Surrogate-model predictions

## Y2O3 in Ia-3, -3 state of Zn substituting Y and migrating via a Y vacancy, bixbyite
ML-predicted r2SCAN results
hopping barrier for long-range diffusion: 2.39 eV

## monoclinic ZrO2, Be on the Zr site next to a V_O vacancy
ML-predicted HSE06 results
Fermi-level-dependent binding energy at the host's own trapped hole's level: 0.8 eV

## zinc-blende GaAs, one P atom in place of a host Ga atom directly beside substitutional Ge on the Ga site
ML-estimated HSE06 results
stabilization energy of the pair in Ge_Ga(+1) + P_Ga(+2) → Ge_Ga–P_Ga(+3): -0.58 eV

## β-Si3N4, potassium interstitial beside carbon substituting for silicon
ML-estimated HSE06 results
energy released by the reaction C_Si(0) + K_i(+1) → C_Si–K_i(+1): 0.77 eV

## GaSb in F-43m, diffusing Br interstitials with charge +1, zinc-blende
estimated r2SCAN results
migration barrier: 0.97 eV

## monoclinic HfO2, substitutional barium on the hafnium sublattice next to a nickel atom at an interstitial site
ML-estimated HSE06 results
remark: shallow levels aren't counted
ε(0/-1) above the valence band maximum: 2.8 eV

## SiC in F-43m, Fe migration by the vacancy mechanism, 3C, on C's site, paired with a vacancy of C, charge -1
ML-estimated r2SCAN results
migration barrier: 4.41 eV

## cuprite Cu2O, interstitial I atom [-1]
ML-r2SCAN results
diffusion barrier: 0.33 eV

## wurtzite GaN in P63mc, F on N's site next to Mo on Ga's site
surrogate HSE06 results
binding energy (positive if they attract) (F_N(0) + Mo_Ga(+1) → F_N–Mo_Ga(+1)): 0.98 eV

## wurtzite ZnO in P63mc, interstitial O next to interstitial vanadium (V, which isn't a vacancy)
ML-DFT-HSE06 results
remark: shallow levels aren't counted
transition level above valence band (+2/+1): 1.82 eV

## alpha-quartz SiO₂, vanadium interstitial defect next to a Fe interstitial defect
estimated HSE06 results
remark: shallow levels aren't counted
donor level (+1/0) above E_v: 5.5 eV

## α-Al2O3, nearest-neighbor pair of interstitial oxygen and substitutional lithium on the aluminum sublattice
ML-HSE06 results
binding energy (positive if they attract) (Li_Al(0) + O_i(+1) → Li_Al–O_i(+1)): 1.85 eV

## SrTiO3 in I4/mcm, Te on the O site paired with a O vacancy in charge state +2, tetragonal
ML-predicted r2SCAN results
migration barrier: 1.55 eV

## Sc2O3 in Ia-3, Se_int with charge +4, bixbyite
ML-estimated r2SCAN results
hopping barrier for long-range diffusion: 1.99 eV

## diamond cubic Si in Fd-3m, S on Si's site next to interstitial Be
ML-HSE06 results
charge-conserving binding energy for S_Si(+1) + Be_i(0) → S_Si–Be_i(+1): 1.04 eV

## BN, +1 state of Ru on interstitial sites, zinc-blende
ML-HSE06 results
energy barrier for diffusion (excluding formation): 1.64 eV

## SiGe, ordered as zinc blende (the real alloy is random), Mg-on-Si substitution directly beside As substituting for Ge
surrogate HSE06 results
binding energy (positive if they attract) (Fermi level at the conduction band's bottom): 1.24 eV

## Ge in Fd-3m, Ti migration by the interstitial mechanism, diamond-cubic, charge 0
ML-estimated r2SCAN results
migration barrier: 1.42 eV

## Hf0.5Zr0.5O2 in hafnia's polar orthorhombic form, with Hf and Zr in alternate (001) planes, carbon atom at an interstitial site beside titanium at a hafnium site
ML-predicted HSE06 results
remark: shallow levels aren't counted
ε(+2/0) above the valence band maximum: 3.13 eV

## rutile TiO2, substitutional Zn on the Ti site next to a single Mg atom replacing Ti
estimated HSE06 results
remark: shallow levels aren't counted
CBM-referenced depth of ε(+1/0): 3.16 eV

## YOF in R-3m, Ta interstitial in the +5 charge state, rhombohedral
surrogate r2SCAN results
diffusion barrier: 2.41 eV

## B1 MgO, complex of a N atom occupying an O site and substitutional Ni on the Mg sublattice
ML-predicted HSE06 results
complex binding energy for total charge 0: 0.77 eV

## wurtzite AlN, nearest-neighbour pair of Mn at a site normally held by Al and Y at a site normally held by Al
surrogate HSE06 results
energy lowering upon pairing, Mn_Al(-1) + Y_Al(0) → Mn_Al–Y_Al(-1): 0.06 eV

## InP, Al on interstitial sites with charge +1, zinc-blende
ML-predicted r2SCAN results
migration enthalpy: 1.23 eV